Estimated by a model fitted to DFT

| formula | symmetry | case | method | result |
|---|---|---|---|---|
| 2H-MoS₂ | - | As–Zr complex (As_Mo–Zr_Mo) | ML-predicted HSE06 | binding energy (positive if they attract) (between neutral defects) 0.99 eV |
| theta-Al2O3 | C2/m | vacancy of O next to interstitial Na | estimated HSE06 | binding energy (positive if they attract) (Fermi level at the conduction band's bottom) 1.28 eV |
| alpha-SnO | - | K–C complex (K_Sn–Cᵢ) | ML-HSE06 | binding energy (positive if they attract) (between neutral defects) 1.22 eV |
| 2H-WSe₂ | - | Ge–Ta complex (Ge_W–Ta_W) | estimated HSE06 | binding energy (positive if they attract) (between neutral defects) 0.01 eV |
| GaP | - | Ba–C complex (Ba_Ga–Cᵢ) | ML-predicted HSE06 | binding energy (positive if they attract) (between neutral defects) 1.22 eV |
| monoclinic HfO2 | P21/c | Nb on Hf's site next to Ta on Hf's site | ML-predicted HSE06 | binding energy (positive if they attract) (Nb_Hf(-1) + Ta_Hf(-1) → Nb_Hf–Ta_Hf(-2)) -0.07 eV |
| GaN | - | I–P complex (I_N–P_N) | estimated HSE06 | binding energy (positive if they attract) (I_N(+2) + P_N(0) → I_N–P_N(+2)) 0.06 eV |
| cubic CeO₂ | - | Li–O complex (Liᵢ–Oᵢ) | surrogate HSE06 | binding energy (positive if they attract) (Li_i(+1) + O_i(-2) → Li_i–O_i(-1)) 0.72 eV |
| α-quartz SiO₂ | P3₂21, no. 154 | complex of a Sn atom occupying a Si lattice site and a vanadium interstitial defect | ML-estimated HSE06 | binding energy (positive if they attract) (Sn_Si(-1) + vanadium_i(-1) → Sn_Si–vanadium_i(-2)) 0.81 eV |
| β-Ga₂O₃ | C2/m, no. 12 | complex of an Y atom occupying a Ga lattice site and a vanadium interstitial defect | ML-HSE06 | binding energy (positive if they attract) (Y_Ga(0) + vanadium_i(+2) → Y_Ga–vanadium_i(+2)) 0.05 eV |
| 3C-SiC | F-43m | Cl on C's site next to interstitial H | estimated HSE06 | binding energy (positive if they attract) (Cl_C(+1) + H_i(+1) → Cl_C–H_i(+2)) 1.89 eV |
| diamond-cubic Ge | Fd-3m | N on Ge's site next to interstitial Cu | surrogate HSE06 | binding energy (positive if they attract) (N_Ge(-1) + Cu_i(+1) → N_Ge–Cu_i(0)) 1.11 eV |
| cubic In₂O₃ | - | Te–Ni complex (Te_O–Niᵢ) | ML-HSE06 | binding energy (positive if they attract) (Te_O(+4) + Ni_i(+2) → Te_O–Ni_i(+6)) -1.88 eV |
| monoclinic ZrO2 | P21/c | Mo on Zr's site next to Sr on Zr's site | surrogate HSE06 | binding energy (positive if they attract) (Mo_Zr(0) + Sr_Zr(-2) → Mo_Zr–Sr_Zr(-2)) 0.16 eV |
| ZnTe | F-43m | As on Zn's site next to Cd on Zn's site | ML-HSE06 | binding energy (positive if they attract) (As_Zn(+1) + Cd_Zn(0) → As_Zn–Cd_Zn(+1)) 0.16 eV |
| HfZrO4 | Pc | Ba on Hf's site next to C on O's site, an ordered alloy | ML-HSE06 | binding energy (positive if they attract) (Ba_Hf(-2) + C_O(+6) → Ba_Hf–C_O(+4)) 3.33 eV |
| anatase TiO2 | I41/amd | Ga on Ti's site next to interstitial Fe | ML-predicted HSE06 | binding energy (positive if they attract) (between neutral defects) 3.21 eV |
| InP | - | In–Nb complex (In_P–Nb_In) | ML-HSE06 | binding energy (positive if they attract) (In_P(0) + Nb_In(+1) → In_P–Nb_In(+1)) 1.26 eV |
| ZnSe | - | Ga–Re complex (Ga_Se–Re_Zn) | ML-predicted HSE06 | binding energy (positive if they attract) (Ga_Se(-1) + Re_Zn(+1) → Ga_Se–Re_Zn(0)) 1.21 eV |
| cubic Y2O3 | Ia-3 | Ta on Y's site next to interstitial Na | ML-estimated HSE06 | binding energy (positive if they attract) (Ta_Y(0) + Na_i(0) → Ta_Y–Na_i(0)) 0.64 eV |
| MgO | Fm-3m | Ni on Mg's site next to Sc on Mg's site | estimated HSE06 | binding energy (positive if they attract) (Ni_Mg(0) + Sc_Mg(+1) → Ni_Mg–Sc_Mg(+1)) -0.01 eV |
| rhombohedral perovskite LaAlO₃ | - | B–Hf complex (B_Al–Hf_Al) | ML-predicted HSE06 | binding energy (positive if they attract) (between neutral defects) 0.23 eV |
| AlN | - | Se–W complex (Se_N–W_Al) | surrogate HSE06 | binding energy (positive if they attract) (Fermi level at mid-gap) -0.12 eV |
| ZnO | - | Sn–Zn complex (Sn_Zn–Znᵢ) | ML-estimated HSE06 | binding energy (positive if they attract) (between neutral defects) 0.05 eV |
| bromellite (BeO) | - | Ca–Fe complex (Ca_Be–Fe_Be) | ML-HSE06 | binding energy (positive if they attract) (Fermi level at mid-gap) 0.23 eV |
| Si | - | N–Cr complex (N_Si–Crᵢ) | ML-HSE06 | binding energy (positive if they attract) (Fermi level at the conduction band's bottom) 1.89 eV |
| InGaZnO₄ | P2/m, no. 10 | Mg–W complex (Mg_Ga–W_In), ordered alloy structure | surrogate HSE06 | binding energy (positive if they attract) (Fermi level at the valence band's top) 0.52 eV |
| fluorite CaF₂ | - | C–N complex (C_F–N_F) | ML-predicted HSE06 | binding energy (positive if they attract) (C_F(-1) + N_F(-1) → C_F–N_F(-2)) 1.41 eV |
| GaAs | - | Be–H complex (Be_Ga–Hᵢ) | surrogate HSE06 | binding energy (positive if they attract) (Be_Ga(-1) + H_i(-1) → Be_Ga–H_i(-2)) -0.12 eV |
| tungstenite (WS₂) | P6₃/mmc, no. 194 | Li–N complex (Liᵢ–Nᵢ) | surrogate HSE06 | binding energy (positive if they attract) (Li_i(+1) + N_i(0) → Li_i–N_i(+1)) 0.41 eV |
| zinc-blende SiGe | - | Cu–K complex (Cuᵢ–Kᵢ), ordered alloy structure | estimated HSE06 | binding energy (positive if they attract) (Cu_i(+1) + K_i(+1) → Cu_i–K_i(+2)) -0.09 eV |
| rutile SnO2 | P42/mnm | C on Sn's site next to Ga on Sn's site | surrogate HSE06 | binding energy (positive if they attract) (C_Sn(0) + Ga_Sn(0) → C_Sn–Ga_Sn(0)) 0.9 eV |